Estimated by a model fitted to DFT

Q: What does ML-estimated r²SCAN+rVV10 give for P-3m1 Ta2C(01-11) on R-3m BaTiF6(01-12) (remark: this method failed a lab check: work of separation)?
A: The separation work is 1.02 J/m^2.

Q: What does ML-estimated r²SCAN+rVV10 give for the CuZn(110)–tungsten carbide-structured MoC(10−11) interface (remark: this method has passed no lab check, and failed one on pairs that react)?
A: The ideal work of separation (W_sep) is 2.88 J/m^2.

Q: What does ML-estimated r²SCAN+rVV10 give for 4H-CdBr₂(0001) [4H polytype] on top of cubic RbBr(100)?
A: The separation work is 0.19 J/m^2.

Q: What does ML-estimated r²SCAN+rVV10 give for hexagonal HfB₂(11-20) on top of hcp Lu(10-10)?
A: The separation work is 4.87 J/m^2.